These calculated values have been blurred a little, so none is exact

| Compound | Space group | System | Method | Charge-state transition level (+/-) referenced to the VBM [eV] |
|---|---|---|---|---|
| HfZrO4 (hafnium zirconate) | Pc, monoclinic | defect pair of Ti at the Hf position and N at the O position (Ti_Hf–N_O), ordered alloy | approximate DFT-HSE06 | 2.56 |